These calculated values have been blurred a little, so none is exact

| Formula | Space group | Case | Theory | Remark | Result |
|---|---|---|---|---|---|
| orthorhombic hafnium oxide | Pca2₁, orthorhombic | H interstitial next to a Hf vacancy defect (Hᵢ–v_Hf) | approximate HSE06 hybrid DFT | - | transition level above valence band (-1/-3) 1.49 eV |
| α-alumina | - | H interstitial next to the H interstitial (Hᵢ–Hᵢ) | approximate HSE06 hybrid DFT | a lower state of H_i–H_i(+3) may be missing | transition level above valence band (+3/+2) 0.64 eV |